Task: estimate the ML-r2SCAN with HSE06's shift result for a-TaPbOx (Ta:Pb = 94:6) (remark: a learned potential made the glass; this method failed a lab check).
Answer: estimated E_Tauc 4.57 eV

Task: estimate the ML-r2SCAN with HSE06's shift result for a-Hf0.56Ta0.3La0.14Ox (remark: a learned potential made the glass; this method failed a lab check).
Answer: estimated E_Tauc 5.02 eV

Task: estimate the ML-r2SCAN with HSE06's shift result for amorphous Ge49Se39Te12 (remark: a learned potential made the glass; this method failed a lab check).
Answer: estimated E_Tauc 0.68 eV

Q: What does ML-r2SCAN with HSE06's shift give for amorphous Si77Hf15Zr8 oxide (remark: a learned potential made the glass; this method failed a lab check)?
A: The estimated E_Tauc is 6.09 eV.

Task: estimate the ML-r2SCAN with HSE06's shift result for a-Ge–Te–S (8 at.% Ge, 43 at.% Te and 49 at.% S) (remark: a learned potential made the glass; this method failed a lab check).
Answer: estimated E_Tauc 0.84 eV

Task: estimate the ML-r2SCAN with HSE06's shift result for amorphous W63Si31Ta6 oxynitride with 50% N (remark: a learned potential made the glass; this method failed a lab check).
Answer: estimated E_Tauc 3.09 eV

Q: What does ML-r2SCAN with HSE06's shift give for amorphous B83Ba17 oxide (remark: a learned potential made the glass; this method failed a lab check)?
A: The estimated E_Tauc is 6.91 eV.

Task: estimate the ML-r2SCAN with HSE06's shift result for amorphous Al43Zr41Hf16 oxide (remark: a learned potential made the glass; this method failed a lab check).
Answer: estimated E_Tauc 5.38 eV

Q: What does ML-r2SCAN with HSE06's shift give for amorphous hafnium aluminum oxynitride (Hf0.65Al0.35O0.932N0.596) (remark: a learned potential made the glass; this method failed a lab check)?
A: The estimated E_Tauc is 3.69 eV.

Task: estimate the ML-r2SCAN with HSE06's shift result for amorphous S35Y13Te52 (remark: a learned potential made the glass; this method failed a lab check).
Answer: estimated E_Tauc 0.80 eV

Task: estimate the ML-r2SCAN with HSE06's shift result for a-Ge–Sb–Te (55 at.% Ge, 19 at.% Sb and 26 at.% Te) (remark: a learned potential made the glass; this method failed a lab check).
Answer: estimated E_Tauc 0.29 eV

Q: What does ML-r2SCAN with HSE06's shift give for amorphous zirconium silicon boron oxynitride (Zr0.48Si0.35B0.17O1.369N0.364) (remark: a learned potential made the glass; this method failed a lab check)?
A: The estimated E_Tauc is 4.11 eV.

Q: What does ML-r2SCAN with HSE06's shift give for a-Sn0.67Ta0.33Ox (remark: a learned potential made the glass; this method failed a lab check)?
A: The estimated E_Tauc is 3.50 eV.

Q: What does ML-r2SCAN with HSE06's shift give for amorphous Mg58B30Al9Hf3 oxynitride with 58% N (remark: a learned potential made the glass; this method failed a lab check)?
A: The estimated E_Tauc is 3.88 eV.

Q: What does ML-r2SCAN with HSE06's shift give for amorphous Ti53Ge23Zr15Pd9 oxide (remark: a learned potential made the glass; this method failed a lab check)?
A: The estimated E_Tauc is 4.02 eV.

Task: estimate the ML-r2SCAN with HSE06's shift result for amorphous cobalt-antimony-selenium (20 at.% Co, 30 at.% Sb and 50 at.% Se) (remark: a learned potential made the glass; this method failed a lab check).
Answer: estimated E_Tauc 1.38 eV

Task: estimate the ML-r2SCAN with HSE06's shift result for amorphous hafnium silicon oxynitride (Hf0.63Si0.37O0.8N0.8) (remark: a learned potential made the glass; this method failed a lab check).
Answer: estimated E_Tauc 3.67 eV

Q: What does ML-r2SCAN with HSE06's shift give for a-Ta0.45La0.41Nb0.14Ox (remark: a learned potential made the glass; this method failed a lab check)?
A: The estimated E_Tauc is 4.77 eV.

Q: What does ML-r2SCAN with HSE06's shift give for amorphous Y oxynitride with 50% N (remark: a learned potential made the glass; this method failed a lab check)?
A: The estimated E_Tauc is 2.86 eV.

Task: estimate the ML-r2SCAN with HSE06's shift result for a-Ta0.54Si0.3W0.16Ox (remark: a learned potential made the glass; this method failed a lab check).
Answer: estimated E_Tauc 4.45 eV

Q: What does ML-r2SCAN with HSE06's shift give for a-Ta0.61Y0.24Zr0.15Ox (remark: a learned potential made the glass; this method failed a lab check)?
A: The estimated E_Tauc is 4.83 eV.

Task: estimate the ML-r2SCAN with HSE06's shift result for a-AlNbLaOx (Al:Nb:La = 87:8:5) (remark: a learned potential made the glass; this method failed a lab check).
Answer: estimated E_Tauc 4.69 eV

Task: estimate the ML-r2SCAN with HSE06's shift result for amorphous silicon yttrium hafnium oxynitride (Si0.64Y0.27Hf0.09O1.135N0.487) (remark: a learned potential made the glass; this method failed a lab check).
Answer: estimated E_Tauc 4.67 eV

Q: What does ML-r2SCAN with HSE06's shift give for a-Zr0.55Ti0.21Ta0.13Al0.11Ox (remark: a learned potential made the glass; this method failed a lab check)?
A: The estimated E_Tauc is 4.43 eV.

Q: What does ML-r2SCAN with HSE06's shift give for a-Ge–P–Te–Se (32 at.% Ge, 44 at.% P, 12 at.% Te and 12 at.% Se) (remark: a learned potential made the glass; this method failed a lab check)?
A: The estimated E_Tauc is 0.59 eV.

Task: estimate the ML-r2SCAN with HSE06's shift result for a-Si0.75Zn0.15Mg0.1Ox (remark: a learned potential made the glass; this method failed a lab check).
Answer: estimated E_Tauc 5.34 eV

Task: estimate the ML-r2SCAN with HSE06's shift result for a-Ta–As–P–Te (31 at.% Ta, 20 at.% As, 11 at.% P and 38 at.% Te) (remark: a learned potential made the glass; this method failed a lab check).
Answer: estimated E_Tauc 1.45 eV

Task: estimate the ML-r2SCAN with HSE06's shift result for a-Zn0.73La0.17Hf0.1Ox (remark: a learned potential made the glass; this method failed a lab check).
Answer: estimated E_Tauc 3.18 eV

Task: estimate the ML-r2SCAN with HSE06's shift result for amorphous hafnium silicon tantalum oxynitride (Hf0.56Si0.23Ta0.21O1.505N0.4) (remark: a learned potential made the glass; this method failed a lab check).
Answer: estimated E_Tauc 3.93 eV

Task: estimate the ML-r2SCAN with HSE06's shift result for a-PGeOx (P:Ge = 96:4) (remark: a learned potential made the glass; this method failed a lab check).
Answer: estimated E_Tauc 6.66 eV

Q: What does ML-r2SCAN with HSE06's shift give for amorphous Hf48Zr39Lu9Si4 oxynitride with 29% N (remark: a learned potential made the glass; this method failed a lab check)?
A: The estimated E_Tauc is 3.56 eV.

Task: estimate the ML-r2SCAN with HSE06's shift result for amorphous zirconium oxynitride (ZrN1.333) (remark: a learned potential made the glass; this method failed a lab check).
Answer: estimated E_Tauc 2.66 eV